Estimated by a model fitted to DFT

diamond cubic Si (space group Fd-3m), vanadium (V, which isn't a vacancy) on Si's site next to interstitial Na by ML-predicted DFT-HSE06 -> pairing energy for vanadium_Si (q = 0) + Naᵢ (q = +1) ⇌ (vanadium_Si-Naᵢ) (q = +1) (> 0 is attractive) 0.27 eV
wurtzite GaN, V_Ga-Na_i complex by surrogate HSE06 -> fixed-charge binding energy for v_Ga(0) + Na_i(+1) → v_Ga–Na_i(+1) 1.01 eV
3C-SiC, complex of a P atom occupying a Si site and a Zn atom occupying a Si site by ML-HSE06 (remark: shallow levels aren't counted) -> +1/0 charge-state transition energy above the VBM 0.02 eV
HfO2, interstitial Fe atom, q = 0, monoclinic by estimated r2SCAN -> long-range migration barrier 2.33 eV
α-Al2O3, Be interstitial and interstitial Fe on neighbouring sites by surrogate HSE06 (remark: shallow levels aren't counted) -> ε(0/-1) − E_V 8.09 eV
beta-Ga2O3 (space group C2/m), C on the Ga sublattice and interstitial Be on neighbouring sites by ML-estimated HSE06 -> binding energy (positive if they attract) (between neutral defects) 2.23 eV
zinc-blende ZnTe, Ta atom at an interstitial site in the +2 charge state by ML-r2SCAN -> migration barrier 1.62 eV
w-AlN, Be on the Al sublattice as a nearest neighbour of Na occupying one Al site by surrogate HSE06 -> binding energy (positive if they attract) (Fermi level at the conduction band's bottom) -0.94 eV
AlAs (space group F-43m), Ga in interstitial configuration with charge 0, zinc-blende by surrogate r2SCAN -> migration barrier 1.15 eV
rhombohedral perovskite LaAlO3, Ta_Al substitutional defect directly beside one Sn atom in place of a host La atom by ML-estimated HSE06 (remark: shallow levels aren't counted) -> +1/0 ionization level above the VBM 4.54 eV
bixbyite In2O3, nearest-neighbour configuration of an interstitial F atom and the Ni interstitial by ML-estimated HSE06 -> fixed-charge binding energy (q = 0) 0.62 eV
zinc-blende GaAs, S on the As site paired with a As vacancy with charge -1 by ML-predicted r2SCAN -> energy barrier for diffusion (excluding formation) 2.49 eV